Output of a DFT surrogate for possibly hypothetical materials (not calculations)

ML-r2SCAN+rVV10 run on OsBa2As2 in P-6 finished: formation energy = -0.8 eV atom⁻¹
ML-HSE06 run on NbZn2BiO6 in P-1, (100) surface, from the bulk band edges finished: ionization potential (IP) = 6.6 eV
ML-r²SCAN run on Cu3Sr2O5 in Immm (remark: without LO-TO splitting) finished: highest optical phonon frequency at Γ = 573 cm^-1
ML-r²SCAN run on Sn2Li24Ge4Te3Se21 in P2/m finished: compression modulus = 28 GPa
ML-r2SCAN+rVV10 run on glassy S15Se85 (remark: a learned potential made the glass) finished: energy of formation = 0.1 eV atom⁻¹
ML-r2SCAN+D3 run on glassy Ge36Sb8Se36Te20 (remark: a learned potential made the glass) finished: ΔEf = -0.1 eV atom⁻¹
ML-r2SCAN+rVV10 run on monolayer BiOBr on As(01-12) finished: Wad (unrelaxed) = 0.3 J/m2
ML-HSE06 with spin-orbit coupling where it matters, over all directions run on WCrBaO6 in C2 finished: conduction-band effective mass = 8 m0
ML-HSE06 run on ordered Tl2Se0.5Te0.5 in C2/m finished: predicted band gap = 0.2 eV
ML-r²SCAN run on La2Pd5Cu2 in P4/mmm finished: plasma frequency ωp = 3.5 eV
ML-r²SCAN run on β-Hf, isolated Y impurity finished: enthalpy of dissolution of the solute from its elemental form = 0.8 eV
ML-r²SCAN run on amorphous Se84Pb7Zn5Hf4 oxide (remark: a learned potential made the glass) finished: ε(0) = 11
ML-r²SCAN run on Mo3Al2Ge4 in C2 finished: formation energy = -0.2 eV atom⁻¹
ML-r2SCAN with HSE06 band edges run on LuSbO4 in P2_1/c, lutetium vacancy (V_Lu), defect formation energy minimized over growth conditions (remark: further charges may be stable) finished: defect formation energy at mid-gap = 4.7 eV
ML-r²SCAN run on SmScSi in I4/mmm, (213) surface finished: γ_surf = 1.3 J/m2
ML-HSE06 + spin-orbit coupling run on InAs0.4375P0.5625/In0.5Al0.5As on GaAs(001) (remark: this method failed a lab check) finished: conduction-band edge of In0.5Al0.5As above that of InAs0.4375P0.5625 = 0.5 eV
ML-r2SCAN+rVV10 run on film of YSi2(10-11) (P6/mmm) on RbErO2(0001) (R-3m) (remark: this method failed a lab check) finished: work of separation per unit area = 0.3 J/m2
ML-HSE06 run on SiC4H8Br4 in Cm finished: electronic contribution to the dielectric constant = 2.7
ML-r2SCAN+rVV10 run on C6H4O10S2Zn in C2/c finished: effective hole mass = 6 m0
an ML model of a dielectric-dependent hybrid + spin-orbit coupling run on β-Ga1.75Al0.25O3/β-Ga2O3 heterostructure on β-In0.5Ga1.5O3(−201) (remark: this method failed a lab check) finished: conduction-band edge of β-Ga2O3 above that of β-Al0.25Ga1.75O3 = -0.2 eV
ML-r2SCAN+U run on BaCs2SiO4 in C2/m, (111) surface, from the bulk band edges finished: ionization potential (IP) = 3.4 eV
ML-r2SCAN+rVV10 run on film of YI3(0001) (R-3) on ZnSiO3(100) (C2/c) (remark: this method failed a lab check) finished: work of separation per unit area = 0.4 J/m2
ML-r²SCAN run on H2Rh2SnS6 in C2/m finished: effective hole mass = 1.2 m0
ML-r²SCAN run on Fr3O2F16 in Ima2 finished: static k value = 7
ML-r2SCAN+rVV10 run on AuSbS3 in Pbcm finished: predicted band gap = 0.5 eV
ML-r²SCAN run on Zn8Mg2Li in Cm finished: shear modulus = 34 GPa
ML-r2SCAN+rVV10 run on Au2Cd3Lu2S7 in Cm (remark: without LO-TO splitting) finished: highest optical phonon frequency at Γ = 363 cm^-1
ML-r²SCAN run on Ga3Sc2 in Cmcm, (001) surface finished: γ_surf = 1.3 J/m2
ML-r²SCAN run on ordered Ga1.5Al0.5Rh in Fd-3m, neutral gallium vacancy (V_Ga), at the Ga-rich extreme finished: formation enthalpy = 1.2 eV
ML-r²SCAN run on SrZnO2 in R-3m, (10-14) surface, from the bulk band edges finished: ionization potential (IP) = 4.7 eV
ML-HSE06 run on HgTi2Br6 in C2/m finished: predicted band gap = 1.7 eV
ML-HSE06 run on Mo3VLi3O11F4 in P2_1/m finished: electronic contribution to the dielectric constant = 3.4